Output of a DFT surrogate for materials that may not exist

Task: estimate the ML-DFT (r2SCAN) result for non-crystalline Zr44Mg42Ta14 (at.%) (remark: a learned potential made the glass; the modulus is about 15% above a fully relaxed glass's).
Answer: tensile modulus 64 GPa

Task: estimate the ML-r2SCAN+rVV10 result for amorphous Si53Ni39Mg8 oxide (remark: a learned potential made the glass).
Answer: tensile modulus 78 GPa

Task: estimate the ML-r2SCAN+rVV10 result for K0.71Nb0.29O0.33N0.5 glass (remark: a learned potential made the glass).
Answer: tensile modulus 32 GPa

Q: What does ML-r2SCAN+rVV10 give for Al96H4 glass (at.%, ρ = 3.152 g/cm³) (remark: a learned potential made the glass)?
A: The tensile modulus is 170 GPa.

Task: estimate the ML-r2SCAN+rVV10 result for La52In16Te32 glass (at.%) (remark: a learned potential made the glass).
Answer: tensile modulus 43 GPa

Q: What does ML-r2SCAN+rVV10 give for Si0.74Y0.26O0.71N0.77 glass (remark: a learned potential made the glass)?
A: The tensile modulus is 142 GPa.

Q: What does ML-r2SCAN+rVV10 give for (P2O5)0.59(La2O3)0.21(Al2O3)0.14(Bi2O3)0.06 glass (remark: a learned potential made the glass)?
A: The tensile modulus is 57 GPa.

Task: estimate the ML-DFT (r2SCAN) result for Ge68Si32 glass (at.%) (remark: a learned potential made the glass; the modulus is about 15% above a fully relaxed glass's).
Answer: tensile modulus 93 GPa

Q: What does ML-r2SCAN+rVV10 give for (ZnO)0.734(GeO2)0.149(Al2O3)0.064(WO3)0.053 glass (remark: a learned potential made the glass)?
A: The tensile modulus is 89 GPa.

Task: estimate the ML-r2SCAN+rVV10 result for Te17Se83 glass (at.%) (remark: a learned potential made the glass).
Answer: tensile modulus 13 GPa

Q: What does ML-DFT (r2SCAN) give for amorphous Fe44P23La33 (remark: a learned potential made the glass; the modulus is about 15% above a fully relaxed glass's)?
A: The tensile modulus is 63 GPa.

Task: estimate the ML-r2SCAN+rVV10 result for Y0.92Si0.08O1.24N0.2 glass (remark: a learned potential made the glass).
Answer: tensile modulus 108 GPa

Q: What does ML-DFT (r2SCAN) give for amorphous Co57B15Si28 (remark: a learned potential made the glass; the modulus is about 15% above a fully relaxed glass's)?
A: The tensile modulus is 197 GPa.

Task: estimate the ML-DFT (r2SCAN) result for non-crystalline Fe44Ni34B8P14 (at.%) (remark: a learned potential made the glass; the modulus is about 15% above a fully relaxed glass's).
Answer: tensile modulus 138 GPa

Q: What does ML-r2SCAN+rVV10 give for non-crystalline Nb41In41Si18 (at.%) (remark: a learned potential made the glass)?
A: The tensile modulus is 96 GPa.

Q: What does ML-r2SCAN+rVV10 give for Si0.66Ti0.34O1.22N0.52 glass (remark: a learned potential made the glass)?
A: The tensile modulus is 116 GPa.

Task: estimate the ML-r2SCAN+rVV10 result for amorphous Sb18Al5Se77 (remark: a learned potential made the glass).
Answer: tensile modulus 17 GPa

Task: estimate the ML-r2SCAN+rVV10 result for amorphous Ca49S42Zn9 oxide (remark: a learned potential made the glass).
Answer: tensile modulus 55 GPa

Task: estimate the ML-r2SCAN+rVV10 result for amorphous As25S66Ga9 (remark: a learned potential made the glass).
Answer: tensile modulus 17 GPa

Task: estimate the ML-r2SCAN+rVV10 result for Ge14As16Sb17S53 glass (at.%) (remark: a learned potential made the glass).
Answer: tensile modulus 20 GPa

Task: estimate the ML-DFT (r2SCAN) result for Ta11B8P81 glass (at.%) (remark: a learned potential made the glass; the modulus is about 15% above a fully relaxed glass's).
Answer: tensile modulus 70 GPa

Q: What does ML-r2SCAN+rVV10 give for amorphous Te59Ti21Zr15Ta5 oxide (remark: a learned potential made the glass)?
A: The tensile modulus is 61 GPa.

Q: What does ML-r2SCAN+rVV10 give for amorphous C23Si28B20N29 at 2.934 g/cm³ (remark: a learned potential made the glass)?
A: The tensile modulus is 308 GPa.

Task: estimate the ML-r2SCAN+rVV10 result for amorphous Ta61Hf39 oxide (remark: a learned potential made the glass).
Answer: tensile modulus 109 GPa